Learned estimates of DFT results for known or invented materials

formula, theory, remark, work of adhesion (Wad) [J m⁻²]
NbTe4I in bilayer form, ML-r2SCAN+rVV10, this method failed a lab check, 0.28